{"formula": "CuGeAsS", "sg": "R3m, No. 160", "case": "Co on the Ge site", "xc": "ML-DFT-HSE06", "remark": "further charges may be stable", "ε(-1/0) − Ev [eV]": 0.0}
{"formula": "Zn0.0625Mg0.9375S0.875Se0.125/AlAs1−xSbx (x = 0.25) heterojunction, coherently strained to (001)-oriented Zn0.5625Cd0.4375Se", "xc": "ML-HSE06 + SOC", "remark": "this method failed a lab check", "band offset CBM(AlAs0.75Sb0.25) − CBM(Zn0.0625Mg0.9375S0.875Se0.125) [eV]": -0.1}
{"formula": "a-Sn0.33Zn0.25Al0.23In0.19O1.54", "xc": "ML-DFT-r2SCAN", "remark": "a learned potential made the glass", "εs": 14}
{"formula": "IrPt2", "sg": "Immm, No. 71", "xc": "ML-DFT-r2SCAN", "rigidity modulus [GPa]": 113}
{"formula": "KxAg1−xTaO3 (x = 0.5)/KNbO3 heterojunction, coherently strained to (001)-oriented PbTiO3", "xc": "an ML model of a dielectric-dependent hybrid + SOC", "remark": "this method failed a lab check", "band offset VBM(K0.5Ag0.5TaO3) − VBM(KNbO3) [eV]": 0.2}
{"formula": "V6CoNi", "sg": "Pm-3, No. 200", "case": "(111) slab", "xc": "ML-DFT-r2SCAN", "surface energy γ [J/m^2]": 3.0}
{"formula": "Li7Zn4InSi4S16", "sg": "P2, No. 3", "xc": "ML-DFT-r2SCAN", "remark": "without LO-TO splitting", "top zone-centre optical mode [cm^-1]": 573}
{"formula": "C54-structured TiSi2(001)/Cu(001) interface", "xc": "ML-r2SCAN+rVV10", "remark": "this method failed a lab check", "ideal work of separation (W_sep) [J/m^2]": 3.3}
{"formula": "a-Co11Si89", "xc": "ML-DFT-r2SCAN", "remark": "a learned potential made the glass; the modulus is about 15% above a fully relaxed glass's", "Young's modulus (Y) [GPa]": 110}
{"formula": "tin (Sn)", "sg": "Fd-3m, No. 227", "case": "dilute solid solution of zinc", "xc": "ML-DFT-r2SCAN", "heat of solution ΔH_sol from the pure element [eV]": 0.5}
{"formula": "PSO3F2", "sg": "P-4, No. 81", "xc": "ML-DFT-HSE06", "estimated energy band gap [eV]": 6.1}
{"formula": "Sr5Bi2O2", "sg": "Pbam", "xc": "ML-r2SCAN+rVV10", "rigidity modulus [GPa]": 26}
{"formula": "CsAuB2Cl6", "sg": "Pa-3", "case": "(211) surface", "xc": "ML-DFT-r2SCAN", "surface energy γ [J/m^2]": 0.1}
{"formula": "YAu on a GaSb(001) substrate", "xc": "ML-r2SCAN with HSE06 band edges", "remark": "this method failed a lab check", "n-type Schottky barrier height [eV]": 0.1}
{"formula": "Sr3NbFe3SiSnO14", "sg": "P21/c, No. 14", "xc": "ML-DFT-HSE06", "enthalpy of formation [eV atom⁻¹]": -2.5}
{"formula": "CaMoO4(112)/Re(0001) interface", "xc": "ML-r2SCAN+rVV10 with HSE06 band edges", "n-type Schottky barrier height [eV]": 0.7}